Formula, Symmetry, System, Functional, Remark, Result
Sc2Zn3Ge, Fmmm, (110) face, ML-r²SCAN, -, work function 4.07 eV
"Fe-Co-In-Nb amorphous alloy (14 at.% Co, 11 at.% In and 7 at.% Nb, balance Fe)", -, -, ML-r²SCAN, a learned potential made the glass, density 8.04 g/cm³
Hf2CuAs, P2_1/m, -, ML-r²SCAN, -, predicted band gap 0.00 eV
TaN(10-11) (P-62m)/Mg(10-11), -, -, ML-r2SCAN+rVV10, this method failed a lab check, work of separation 2.17 J/m²
Rb2CeAcS4, P2/m, -, ML-r2SCAN+rVV10, -, mean electron effective mass 9.2 m_e
"GaSb0.5As0.5/AlSb0.6875As0.3125 heterojunction, strained to In0.125Al0.875As (001)", -, -, ML-HSE06 + SOC, this method failed a lab check, hole barrier from the first layer into the second 0.22 eV
TaRh6Sc5, Cmmm, (100) face, an ML model of the study of adsorption in HSE06 (starting from r2SCAN's structures), -, adsorption energy of H by HSE06 -1.00 eV
Mg3BeTe4S12, P6_322, -, ML-HSE, -, predicted band gap 1.84 eV
amorphous SiO2/HfO2 with an oxide layer of 50% Tm and 50% Ge, -, -, ML-r²SCAN, a learned potential made the glass; this method failed a lab check; the HfO2 is largely crystalline, threshold shift -0.129 V
AmMg3F8, I-4m2, "scandium at the magnesium position, at the defect's most favorable μ limit", ML-r2SCAN with HSE06 band edges, further charges may be stable, formation energy with Fermi level in mid gap 0.73 eV
amorphous C64Y30H6 at 2.649 g/cm³, -, -, ML-r2SCAN+rVV10, a learned potential made the glass, formation energy -0.13 eV/atom
GaFeSb2O8, C2/c, -, ML-r2SCAN+U, -, predicted band gap 2.23 eV